# Values estimated by a neural network for known or invented materials (not calculations)

## Mo2N (001) contact to Ge4As2Te7 (0001)
ML-r2SCAN+rVV10 with HSE06 band edges results
remark: this method failed a lab check
electron Schottky barrier: 0.00 eV

## Pm-3m HoRh(110) on C2/m As2Te3(100)
ML-r2SCAN+rVV10 with HSE06 band edges results
remark: this method failed a lab check; 4f levels left out
electron Schottky barrier: 0.18 eV

## NbTe4 (100) contact to InGaAs2 (100) [zincblende (110)]
ML-r2SCAN+rVV10 with HSE06 band edges results
remark: this method failed a lab check
electron Schottky barrier: 0.25 eV

## Pnma PtSi(101) on P42/nmc ZrO2(101)
ML-r2SCAN+rVV10 with HSE06 band edges results
remark: this method failed a lab check
electron Schottky barrier: 1.93 eV

## P63/mmc Ti2AlC(0001) on I-42d CuGaTe2(110)
ML-r2SCAN+rVV10 with HSE06 band edges results
remark: this method failed a lab check
electron Schottky barrier: 0.47 eV

## PrMg (110) contact to ZnO (11-20)
ML-r2SCAN+rVV10 with HSE06 band edges results
remark: this method failed a lab check; 4f levels left out
electron Schottky barrier: -0.11 eV

## LaTe (100) contact to SrCN2 (01-12)
ML-r2SCAN+rVV10 with HSE06 band edges results
remark: this method failed a lab check
electron Schottky barrier: 0.85 eV

## Sr (10-10) contact to TeO2 (101)
ML-r2SCAN+rVV10 with HSE06 band edges results
remark: this method failed a lab check
electron Schottky barrier: 0.94 eV

## TiC (100) contact to KO (111)
ML-r2SCAN+rVV10 with HSE06 band edges results
remark: this method failed a lab check
electron Schottky barrier: 3.37 eV

## Fm-3m YP(100) on I4/mmm OsAl2(001)
ML-r2SCAN+rVV10 with HSE06 band edges results
remark: this method failed a lab check
electron Schottky barrier: 0.62 eV

## TaSi2 (10-10) contact to AgCu2PS4 (010)
ML-r2SCAN+rVV10 with HSE06 band edges results
remark: this method failed a lab check
electron Schottky barrier: 1.63 eV

## Pt (111) contact to CdZnTe2 (100) [zincblende (110)]
ML-r2SCAN+rVV10 with HSE06 band edges results
remark: this method failed a lab check
electron Schottky barrier: 0.60 eV

## Ti (0001) contact to MgNb2O6 (110)
ML-r2SCAN+rVV10 with HSE06 band edges results
remark: this method failed a lab check
electron Schottky barrier: 0.67 eV

## BaPd (010) contact to LaOF (001)
ML-r2SCAN+rVV10 with HSE06 band edges results
remark: this method failed a lab check
electron Schottky barrier: 1.95 eV

## TbHg (100) contact to Si3Ge (110) [diamond structure (100)]
ML-r2SCAN+rVV10 with HSE06 band edges results
remark: this method failed a lab check; 4f levels left out
electron Schottky barrier: 0.33 eV

## Re (10-10) contact to K2PdCl4 (111)
ML-r2SCAN+rVV10 with HSE06 band edges results
remark: this method failed a lab check
electron Schottky barrier: 0.53 eV

## Al (100) contact to PdSe2 (001)
ML-r2SCAN+rVV10 with HSE06 band edges results
remark: this method failed a lab check
electron Schottky barrier: 0.38 eV

## ZrRh3 (110) contact to BaMg2As2 (10-11)
ML-r2SCAN+rVV10 with HSE06 band edges results
remark: this method failed a lab check
electron Schottky barrier: 0.50 eV

## P4/mmm FePd(101) on P-4m2 AlGaAs2(100) [zincblende (110)], fit 2
ML-r2SCAN+rVV10 with HSE06 band edges results
remark: this method failed a lab check
electron Schottky barrier: 0.81 eV

## TiSe2 (0001) contact to Al2TiO5 (010)
ML-r2SCAN+rVV10 with HSE06 band edges results
remark: this method failed a lab check
electron Schottky barrier: 1.16 eV

## PtSb (10-10) contact to CsBr (110)
ML-r2SCAN+rVV10 with HSE06 band edges results
remark: this method failed a lab check
electron Schottky barrier: 3.42 eV

## Cmce CoGe2(110) on I41/a NbO2(101)
ML-r2SCAN+rVV10 with HSE06 band edges results
remark: this method failed a lab check
electron Schottky barrier: 0.46 eV

## CaAg (010) contact to AgTaF6 (001)
ML-r2SCAN+rVV10 with HSE06 band edges results
remark: this method failed a lab check
electron Schottky barrier: 0.73 eV

## Ho (10-10) contact to monoclinic HfZrO4 (001) [ferroelectric hafnia (100)]
ML-r2SCAN+rVV10 with HSE06 band edges results
remark: this method failed a lab check; 4f levels left out
electron Schottky barrier: 1.04 eV